Estimates, from a fitted model

compound | ML-estimated bulk modulus [gigapascals]
intermetallic FeNbLu, 117
PtC2 (platinum carbide), 183
Tb3Yb2Ti2In3O16, 171
Mn2Mo3C, 222
Si0.92Al0.08O1.972H0.016, 72
monoclinic BaMn2Cr2O8 (barium manganese chromium oxide) (No. 5), 75
Nd2MoC2 (neodymium molybdenum carbide), 126
YSnB4 (yttrium tin boride), 150
Y2(SiN2)3, 165
LiAlTi2O6, 136
Fe2.56Al0.208V0.052O4 (iron aluminum vanadium oxide), 197
Co(IO3)3, 35.0
KNdO2 (potassium neodymium oxide), 76
RbEu(FeP)4, 62
FeBF5, 33.6
ZnH18I2O9, 18.2
LuFeGe, 114
Tb1.5Sc0.5Ce2O7 (terbium scandium cerium oxide), 160
FeH4SbS6, 20.8
SmTi2Si2, 103
intermetallic LiLu, 33.1
LiYbC2O6, 80
BaYbSi4N7, 177
Ta5B3 (tantalum boride), 277
V1.92Sn0.08Sb (vanadium tin antimonide), 110
DyP4 (dysprosium phosphide), 71
GdTaTe, 65
Mn3V2Se8 (manganese vanadium selenide), 39.2
CaYbSi4N7, 181
KCr5O8 (potassium chromium oxide), 170
Na2TbMgF7 (sodium terbium magnesium fluoride), 65
Ti4Mg0.6Co1.4O, 158